Estimates, from a fitted model

For each compound: ML-estimated thermal expansion coefficient [10⁻⁶/K]; ML-estimated elastic modulus [GPa]; ML-estimated thermal conductivity [W/(cm K)]; ML-estimated Debye temperature [kelvins]; ML-estimated rigidity modulus [GPa]
KZr2GaO6: 6.7, 181, 0.0370, 506, 69
Gd3Tl5Te7: 15.5, 41.5, 0.0064, 139, 16.6
Ti2AlO0.22P0.78: 10.4, 230, 0.077, 560, 92
Sr2BiNbO6: 9.8, 135, 0.0123, 356, 51
CaSr3Ta2O9: 9.3, 181, 0.0233, 428, 73
Pb0.4Ca0.001CO3.599: 24.4, 27.1, 0.0252, 227, 11.0
Cs3K(MoO4)2: 32.5, 29.4, 0.0123, 201, 11.5
Mn5Ga3: 17.6, 155, 0.092, 401, 60
K2Sm2Au2O7: 15.7, 96, 0.0227, 293, 37.5
Fd-3m Nd2C2O7: 15.5, 117, 0.0157, 426, 46.1
Pr15B14Ti19: 8.3, 97, 0.107, 298, 37.5
Fe1.96Cr0.04N0.636C0.204: 17.1, 203, 0.0492, 452, 77
Dy2SbMg2N5: 8.4, 203, 0.0440, 469, 83
LaRh3B1.97P0.03: 9.0, 258, 0.225, 495, 100
Ca4YGa5S13: 10.3, 60, 0.0131, 299, 23.3
SrGa2GeSe6: 11.3, 52, 0.0070, 220, 19.4
P63/mmc SiNi6AlC4: 11.4, 186, 0.157, 425, 71
K2Zn3O4: 14.0, 87, 0.0395, 371, 32.9
Zr2SnSe: 10.9, 128, 0.111, 288, 48.6
Hf0.49Ta0.51C0.94: 7.3, 503, 0.373, 574, 213
TiAsO4Cl: 10.9, 88, 0.0310, 397, 34.1
Fm-3m CSe2: 29.7, 7.0, 0.0448, 103, 2.79
MgSiAg2Se4: 6.9, 41.2, 0.00399, 197, 14.8
AlLuS3: 9.4, 73, 0.0203, 275, 28.2